# Approximate values from a learned model for materials that may not exist

crystal, space group, method, remark, lower limit of lattice thermal conductivity [W/(m·K)]
trigonal GaZn₂Ti₂Ca, "P3̄m1, no. 164", ML-DFT (r2SCAN), "probably metallic, and in good metals electrons carry most of the heat", 0.9